Surrogate-model predictions

* C (space group Fd-3m), P on C's site next to Sb on C's site: estimated HSE06 (remark: shallow levels aren't counted) thermodynamic charge transition level (0/-1) from the valence band 4.9 eV
* baddeleyite (ZrO2), N on the O sublattice immediately neighbouring I occupying one O site: ML-HSE06 (remark: shallow levels aren't counted) transition level for 0/-2 relative to the VBM 4.9 eV
* wurtzite BeO, nearest-neighbor pair of interstitial chlorine and a zinc atom occupying a beryllium site: ML-HSE06 (remark: shallow levels aren't counted) position of the -1/-3 level above the VBM 8.7 eV
* diamond-cubic Ge, Te occupying one Ge site and the P-on-Ge substitution side by side: ML-HSE06 (remark: shallow levels aren't counted) thermodynamic charge transition level (+2/+1) from the valence band 0.15 eV
* zinc-blende GaAs, Ga substituting for As next to the Nb-on-Ga substitution: estimated HSE06 (remark: shallow levels aren't counted) transition level above valence band (-1/-2) 1.29 eV
* anatase TiO2 (space group I41/amd), nearest-neighbor pair of interstitial Cu and Re substituting for Ti: ML-HSE06 (remark: shallow levels aren't counted) position of the +3/+2 level above the VBM 2.9 eV
* 4H-SiC, one Sb atom in place of a host C atom directly beside As occupying one C site: ML-predicted HSE06 (remark: shallow levels aren't counted) thermodynamic charge transition level (+1/0) from the valence band 3.09 eV
* diamond cubic Si (space group Fd-3m), interstitial C next to interstitial Na: ML-predicted HSE06 (remark: shallow levels aren't counted) thermodynamic charge transition level (+1/0) from the valence band 0.59 eV
* wurtzite GaN (space group P63mc), F_N-Cu_i pair: ML-HSE06 (remark: shallow levels aren't counted) transition level above valence band (+1/-1) 3.17 eV
* m-HfO2, Cu at an interstitial site with P occupying one O site as its nearest neighbour: ML-HSE06 (remark: shallow levels aren't counted) transition level above valence band (+4/+1) 2.01 eV
* wurtzite AlN, Ba_Al-O_N complex: ML-predicted HSE06 (remark: shallow levels aren't counted) +2/+1 thermodynamic level (from VBM) 0.47 eV
* quartz (SiO2) (space group P3221), substitutional K on the Si site next to an interstitial K atom: estimated HSE06 (remark: shallow levels aren't counted) energy of the -1/-2 transition above the valence band top 3.67 eV
* cubic Y2O3 (space group Ia-3), Ti substituting for Y beside Al on the Y site: estimated HSE06 (remark: shallow levels aren't counted) position of the -1/-2 level above the VBM 5.46 eV
* zinc-blende GaP, single C interstitial in the first coordination shell of Be at a site normally held by Ga: ML-predicted HSE06 (remark: shallow levels aren't counted) ε(+1/0) above the valence band maximum 0.65 eV
* zinc-blende InP, Ga_P-Te_P complex: surrogate HSE06 (remark: shallow levels aren't counted) +2/+1 ionization level above the VBM 0.28 eV
* cubic BN, C on the B sublattice in the first coordination shell of one Ta atom in place of a host B atom: ML-HSE06 (remark: shallow levels aren't counted) E(-1/-2) − E_VBM 5.62 eV